crystal	space group	theory	ΔHf [eV per atom]
CsZnTl4 intermetallic	No. 148	ML-PBEsol	-0.06
sodium titanium iron sulfide (NaTi8FeS14)	No. 147	ML-r2SCAN	-1.53
CaBe2Ge2-type ThNi2P2	-	ML-r2SCAN	-1.09
Ta3SbSe3	No. 176	ML-r2SCAN+rVV10	-0.60
Ir3Se4O2	No. 62	ML-r2SCAN	-0.46
gold aluminum silicide (AuAlSi2)	No. 156	ML-r2SCAN	-0.04
Ba2IBrF2	P4mm	ML-r2SCAN+rVV10	-3.37
AlV7B5C3	No. 186	ML-r2SCAN	-0.68